a-Al2O3–FeMo interface; ML-r²SCAN (remark: a learned potential made the glass; this method failed a lab check); EWF: 4.09 eV
SnSrSb (space group C2/m); ML-r²SCAN+rVV10; plasma energy: 1.29 eV
tetragonal GeNi2Se4 (space group P4_322); ML-HSE; predicted energy gap: 0.78 eV
P63/mmc PtSb(10-11) on F-43m ZnTe(110); ML-r²SCAN+rVV10 with HSE06 band edges (remark: this method failed a lab check); electron Schottky barrier: 1.34 eV
orthorhombic HfLi3 (space group Pmmn); ML-r²SCAN; E_f: 0.12 eV atom⁻¹
Mg2Cd2TeSe3 (space group C2), Zr on Mg's site; ML-HSE (remark: further charges may be stable); (0/+) thermodynamic transition level above the valence band edge: 2.08 eV
Mg-doped Ag at 900 K; ML-r²SCAN; Gibbs free energy of grain boundary segregation: -0.13 eV
monoclinic O7P2SSr(10-2) surface (space group P2_1/c), from the bulk band edges; ML-HSE; valence band maximum below the vacuum level: 8.26 eV
Sr10Be6F (space group I-42m); ML-r²SCAN; shear modulus G: 10.2 GPa
monoclinic CaMn2O4Sb (space group C2/c), Ca and Sb on each other's sites, charge: 0; ML-r²SCAN+U; ΔE for site exchange of a nearby atom pair: 0.71 eV
Nb11Mg3 (space group Pmc21); ML-r²SCAN; plasma energy: 2.93 eV
monoclinic CaI6Sr2(11-3) surface (space group C2/m), from the bulk band edges; ML-HSE; valence band maximum below the vacuum level: 6.91 eV
Ga (010)/1L-SnSe; ML-r²SCAN+rVV10; energy per unit area to separate the interface into unrelaxed slabs: 1.05 J m-2
tetragonal Ge8Mg7S4Sb14 (space group I-4); ML-r²SCAN+rVV10; E_f: -0.31 eV atom⁻¹
monoclinic ordered Zr0.5Ti0.5Ga3Ir(010) surface (space group Cm); ML-DFT-LDA; work function: 4.65 eV
orthorhombic MoNa2O8PY (space group Ibca); ML-r²SCAN; electronic dielectric constant: 2.82
orthorhombic ordered YIn1.5Ga1.5Se6 (space group Fddd); ML-r²SCAN+rVV10; effective mass of electrons: 0.252 mₑ
AlAs0.3125Sb0.6875/In0.3125Al0.6875As0.8125P0.1875 on InP(001); ML-HSE06+SOC (remark: this method failed a lab check); valence band offset Ev(AlAs0.3125Sb0.6875) − Ev(In0.3125Al0.6875As0.8125P0.1875): 0.55 eV
Fe6GeSb (space group Pmmn), (011) surface; ML-r²SCAN; work function: 4.42 eV
junction between SnGe (Ge content 75%) and SiGe (Ge content 9.375%), (001) orientation, at the in-plane lattice constant of Si0.5Ge0.5; ML-HSE06+SOC (remark: this method failed a lab check); valence band offset Ev(Sn0.25Ge0.75) − Ev(Si0.90625Ge0.09375): 0.97 eV
ErAs/H-terminated diamond (111); ML-r²SCAN; γ_int: 0.29 J m-2
GaN covered by a-Ti0.9Be0.1O1.9; ML-r²SCAN with hybrid band edges (remark: a learned potential made the glass; this method failed a lab check); conduction-band offset ΔEc (Ti0.9Be0.1O1.9 relative to GaN): 0.61 eV
monoclinic CuMnO6P2(001) surface (space group P2_1/c), from the bulk band edges; ML-HSE; valence band maximum below the vacuum level: 6.52 eV
Cu (110)/1L-antimonene; ML-r²SCAN+rVV10; energy per unit area to separate the interface into unrelaxed slabs: 1.31 J m-2